To the reader: each result here is what a machine-learned model estimates the named functional would give, not a calculation or measurement. Some random noise has been added.

The ML-estimated DFT-HSE06 functional places the binding energy (positive if they attract) (between neutral defects) for Fe on Ga's site next to interstitial C in CuAu-I ordered InGaAs2 (P-4m2, an ordered alloy) at 2.2 eV.
Our ML-estimated DFT-r2SCAN estimate of the segregation energy (energy change on moving the dopant from inside the semiconductor to its most stable interface site) for carbon occupying one Si site at the interface that Si (111) forms with Pd5B2 (remark: an idealized interface) is about -1.35 eV.
When a complex of tellurium substituting for nitrogen and silver at an interstitial site in wurtzite gallium(III) nitride (#186) is treated with ML-estimated DFT-HSE06, the binding energy (positive if they attract) (between neutral defects) is about 0.1 eV.
The table lists the ML-estimated DFT-HSE06 binding energy (positive if they attract) (between neutral defects) for interstitial Cu next to interstitial W in HfO2 (Pca21) as -0.2 eV.
Q: What is the ML-estimated DFT-r2SCAN relaxed separation work for a layer of Mg (0001) on a substrate of MoB2 (10-14) with manganese at a coverage of 1/4 ML sandwiched between them (remark: not checked against measurements)? A: 2.4 J m-2.
For substitutional beryllium on the Mo site with the chromium adatom as its nearest neighbour in MoS2 monolayer, we find the ML-estimated DFT-HSE06 complex binding energy (sum of the two neutral formation energies minus that of the neutral pair) to be 4.44 eV.
With ML-estimated r2SCAN+rVV10, the interfacial work of separation (both surfaces relaxed, impurity retained by the one that binds it more strongly) for an overlayer of Sb (0001) on La2SiO5 (100) with chromium at 4.8 atoms per nm² at the buried interface (remark: this method failed a lab check: a work of adhesion's change between two substrates) is 0.5 J m-2.
Turning to a single hydrogen interstitial at the plane of contact between Lu5Si3 (relaxed from COD 7222809) and Si (001) (remark: an idealized interface), the ML-estimated DFT-r2SCAN solute segregation energy (energy with the dopant at its preferred interface site less that with it in the semiconductor) amounts to -0.9 eV.
For the stepwise interstitial binding energy for a single vanadium interstitial bound to a monovacancy with three As substituted in its first shell in germanium (Ge) (remark: all defects neutral), the ML-estimated DFT-HSE06 value is 2.7 eV.
In ML-estimated DFT-HSE06, the binding energy (positive if they attract) (between neutral defects) associated with a pair made of a Pt interstitial defect and a substitutional Be impurity at the Zn site (Pt_i–Be_Zn) in zinc telluride is 0.65 eV.
